# Properties predicted by machine learning for possibly hypothetical materials (not calculations)

At the ML-r2SCAN+rVV10 level, trigonal Ir₆Mo₂ScLi₃ in P3̄m1 shows a states at Fermi level of 0.212 per eV per atom.
According to ML-r²SCAN, cubic Ni₃Y₆Ba₈F₄₀ in Pa3̄ has a highest longitudinal phonon frequency at gamma of 504 cm-1.
At the ML-r²SCAN level, Bi2FeIn in P4/mmm shows a Curie Weiss temperature of 247 K.
At the ML-r²SCAN level, hexagonal USr₄Ge₃ in P6₃/mmc shows a resistivity times mean free path along best axis of 112 ×10⁻¹⁶ Ω m².